Estimates only: a machine-learned model predicted what each named method would give, and no value below is a calculation or measurement. Some random noise has been added.

The ML-r²SCAN segregation energy (final minus initial energy as the dopant leaves the semiconductor interior for the best interface site) for one Se atom in place of a host Si atom at the interface of Si(110) with an overlayer of TaB₂ (AlB2 type) (remark: an idealized interface) is about -3.0 eV.
The ML-r2SCAN+rVV10 number for the work of separation of the interface between Al₃Sc(111) and B-ended VB₂(0001) containing 6.1e14 F atoms per square centimetre (remark: this method has passed no lab check, and failed one on pairs that react) is 2.5 J m-2.
The entry for the Nb(110)/Zr-ended CaZrO₃(010) junction incorporating P at 7.8 atoms per nm² (remark: this method failed a lab check: a work of adhesion's change between two substrates) records the ML-r2SCAN+rVV10 interfacial work of separation as 0.9 J m-2.
In the case of F at an interstitial site bound to a complex of one vacancy and one S on adjoining lattice sites in diamond cubic Si (remark: all defects neutral), the interstitial-to-cluster binding energy from ML-HSE is 2.9 eV.
For the dopant segregation energy (best interface site relative to the semiconductor interior, negative if the interface is preferred) of a substitutional Si atom at the junction of V and Ge(001) (remark: an idealized interface), ML-r²SCAN yields -0.11 eV.
In the case of Pd(111) in contact with MoO₂(100) across an interface containing Mn at 11.0 atoms per nm² (remark: not checked against measurements), the work of separation after relaxation from ML-r²SCAN is about 2.4 J m-2.
In ML-r²SCAN, the segregation energy (final minus initial energy as the dopant leaves the semiconductor interior for the best interface site) associated with an interstitial O atom at the plane of contact between Ti₃Au (relaxed from COD 1510314) and Ge(110) (remark: an idealized interface) is about -1.32 eV.
ML-r2SCAN+rVV10 puts the relaxed work of separation (impurity left on the energetically preferred surface) for N-ended tungsten carbide-type TaN(10-12) covered first with 9.7e14 atoms/cm² of O and then with Cu(111) (remark: this method has passed no lab check, and failed one on pairs that react) at about 0.7 J m-2.
The ML-HSE pair binding energy (energy released on pairing) for neutral pair from neutral constituents for a defect pair of a missing magnesium atom and a zinc interstitial in MgO (Fm-3m, cubic) is 10.9 eV.
According to ML-HSE, the pairing energy (isolated neutral defects minus neutral pair, positive if bound) for a defect pair in ML MoS₂ with an added Mo atom on top of the layer next to an adsorbed Cu atom equals 0.4 eV.
Applied to Ru on Si's site next to Se on Si's site in diamond cubic Si (Fd-3m), ML-HSE gives the binding energy (positive if they attract) (between neutral defects) as 1.81 eV.
Next is the N_Si substitutional defect at the C₄₉-TiSi₂/SiGe(001) interface (remark: an idealized interface), where ML-r²SCAN puts the segregation energy (minimum dopant energy over interface sites minus its energy within the semiconductor) at -3.3 eV.
For a system consisting of the complex formed by P replacing La and Pd replacing La in rhombohedral perovskite LaAlO<sub>3</sub>, the ML-HSE E<sub>bind</sub> for neutral defects (positive means attraction) is 1.33 eV.
Note on the K(110)/rock salt-type TaN(110) stack with H at 1.33 monolayer coverage between the layers (remark: this method has passed no lab check, and failed one on pairs that react): relaxed interfacial work of separation with ML-r2SCAN+rVV10 is 1.63 J m-2.
The ML-r²SCAN number for the separation energy per unit area (after relaxation, impurity kept on the side that minimizes the energy) of the Pb(001)/Ti₂N(111) interface with 0.25 ML of N (remark: not checked against measurements) is 0.2 J m-2.
ML-r2SCAN+rVV10 | an overlayer of Tl(0001) on ZrC(001) with an amount of O equivalent to 1 ML at the buried interface (remark: this method has passed no lab check, and failed one on pairs that react) | work of separation after relaxation | 0.7 J m-2
